Output of a DFT surrogate for known or invented materials.

Calculations on I41/amd BaCu2O2(100) on Pm-3m SrTiO3(110) with ML-r2SCAN+rVV10 with HSE06 band edges yield a valence band discontinuity ΔEv (positive if higher in BaCu2O2) of 1.92 eV.
With ML-r2SCAN+U, we obtain for V2TiO7 [R-3] a low-frequency dielectric constant of 35.8.
With ML-r2SCAN on a learned potential's paths, we obtain for O vacancy (V_{O}) diffusion in Al2BiYO6 [P21/m] (ion charge: -2, path: the easiest) a migration energy barrier of 0.79 eV.
With ML-r2SCAN+rVV10, we obtain for Sc5MgSe8 [F-43m] a shear modulus of 21.1 GPa.
Calculations on Fe3Ra3SbSi2O14 [P321] with ML-r2SCAN+U yield a bulk modulus of 92 GPa.
Calculations on CuAu(101) on Nb2O5(111) (B-type pentoxide structure) with ML-r2SCAN+rVV10 with HSE06 band edges yield a Schottky barrier height for electrons of 0.66 eV.
Calculations on a ScRh contact on CdTe(110) with ML-r2SCAN with HSE06 band edges (remark: this method failed a lab check) yield a Schottky barrier height for electrons of -0.02 eV.
Calculations on the β-Al0.75In0.5Ga0.75O3/β-Al0.25In0.5Ga1.25O3 heterojunction on β-Ga2O3(010) with an ML model of a dielectric-dependent hybrid + spin-orbit coupling (remark: this method failed a lab check) yield a valence band discontinuity ΔEv (positive if higher in β-Al0.75In0.5Ga0.75O3) of -0.09 eV.